Approximate values from a learned model (not calculations)

Calculations on a neutral Si vacancy in Bi4Si3S12 (Pc) (Si-rich) with ML-r2SCAN meta-GGA yield a ΔM_tot of 0.0 μ_B.
With ML-r²SCAN shifted to the HSE06 gap, we obtain for MnAg₄Bi₅S₈Cl₅ (C2, no. 5) a long-wavelength index of refraction of 2.7.